Task: estimate the ML-DD-RSH-CAM result for interstitial H in AgTeO4 [P21/c] (remark: further charges may be stable).
Answer: E(+/0) - E_VBM 1.86 eV

Task: estimate the ML-r2SCAN meta-GGA result for the (001) surface of monoclinic LiRbI2 [C2/c, #15] (from the bulk band edges).
Answer: IP 6.02 eV

Q: What does ML-r2SCAN+rVV10 on a learned potential's paths give for Pb vacancy (v_Pb) diffusion in cubic PbS [Fm-3m, #225] (ion charge: 2, path: the easiest)?
A: The migration energy ΔE_m is 1.70 eV.

Q: What does ML-r2SCAN+rVV10 give for AgCeGeS4 [P21/m]?
A: The hole effective mass is 14.2 m_e.

Task: estimate the ML-HSE06 + SOC result for the InxGa1−xP (x = 0.5625)/AlxGa1−xAs (x = 0.9375) interface, (110) orientation, at the in-plane lattice constant of GaAs (remark: this method failed a lab check).
Answer: conduction band offset ΔE_c (positive if lower in In0.5625Ga0.4375P) 0.02 eV

Q: What does ML-r2SCAN+U give for CuSn2Zr3(PO4)6 [P1]?
A: The predicted band gap is 1.84 eV.

Task: estimate the ML-r2SCAN+rVV10 result for tetragonal CaLi2P2 [I4/mmm, #139].
Answer: mean linear CTE at 300 K 20.1 ppm/K

Q: What does ML-r2SCAN with hybrid band edges give for amorphous Sr0.6La0.4O0.87N0.22/GaSb (remark: a learned potential made the glass; this method failed a lab check)?
A: The conduction band offset ΔE_c (positive if lower in GaSb) is 1.00 eV.

Q: What does ML-r2SCAN+rVV10 with HSE06 band edges give for a film of Sr2PdO3 (001) on GaP (110)?
A: The valence band offset ΔE_v (positive if lower in GaP) is 0.38 eV.

Task: estimate the ML-r2SCAN meta-GGA result for the (40-1) surface of monoclinic Ir8Ni2V [C2/m, #12].
Answer: surface energy γ 2.70 J m-2

Q: What does ML-r2SCAN+rVV10 with HSE06 band edges give for Fm-3m NaF(100) on R-3m GeSb2Te4(0001)?
A: The valence band offset ΔE_v (positive if lower in GeSb2Te4) is -3.89 eV.

Task: estimate the ML-r2SCAN meta-GGA result for a crystalline MoScN2 gate electrode on amorphous HfSiO4 (remark: a learned potential made the glass; this method failed a lab check).
Answer: effective metal work function 3.90 eV